1. ZrVMo6 [P4/mmm]: ML-r2SCAN meta-GGA interband ε2 (0.5 eV) 61